Estimates for ideal, clean interfaces

## Pm3̄m Cu₃Au (100) covered by P6/mmm ThIr₅ (0001)
ML-predicted r2SCAN+rVV10 results
work of separation: 4.53 J/m²

## R32 Ga₇Te₁₀ (011̄2) covered by Im3̄m Nb (110)
ML-predicted r2SCAN+rVV10 results
remark: this method failed a lab check: work of separation
work of separation: 2.44 J/m²

## R3̄m RbSmS₂ (112̄0) covered by P6̄2m TaN (101̄1)
ML-predicted r2SCAN+rVV10 results
remark: this method failed a lab check: work of separation
work of separation: 1.43 J/m²

## Fdd2 Ba₃P₄ (010) covered by P6₃/mcm Sc₅Si₃ (101̄0)
ML-predicted r2SCAN+rVV10 results
remark: this method failed a lab check: work of separation
work of separation: 1.44 J/m²

## I4/mcm W₂B (211) covered by Fm3̄m VN (100)
ML-predicted r2SCAN+rVV10 results
work of separation: 2.87 J/m²

## Pb (111) bonded to Si-terminated V₃Si (111)
ML-predicted r2SCAN+rVV10 results
remark: this method has passed no lab check, and failed one on pairs that react
work of separation: 1.91 J/m²

## P6/mmm ThIr5(0001) on Pnnm CrB4(001)
ML-predicted r2SCAN+rVV10 results
work of separation: 5.47 J/m²

## Pm3̄m Ni₃Ge (100) covered by P4/mmm TiAl (110)
ML-predicted r2SCAN+rVV10 results
work of separation: 5.1 J/m²

## Fd3̄m LaPt₂ (111) covered by P6₃/mmc Zr (0001)
ML-predicted r2SCAN+rVV10 results
work of separation: 3.27 J/m²

## Fm-3m Th(100) on P4132 Mo3Al2C(100)
ML-predicted r2SCAN+rVV10 results
work of separation: 3.89 J/m²

## P3̄m1 NiTe₂ (0001) covered by P6̄2m Pd₂Si (0001)
ML-predicted r2SCAN+rVV10 results
work of separation: 1.5 J/m²

## Fm3̄m Th (111) covered by P6̄m2 LiPd (101̄1)
ML-predicted r2SCAN+rVV10 results
work of separation: 2.38 J/m²